Predictions of a model fitted to DFT.

* rhombohedral KNO3 [R3c, rhombohedral]: ML-r2SCAN maximum shear piezoelectric coefficient d 24.8 pC/N
* monoclinic CoIr8U20V3 [Cc, monoclinic]: ML-r2SCAN largest local spin moment inside an integration sphere 1.19 Bohr magnetons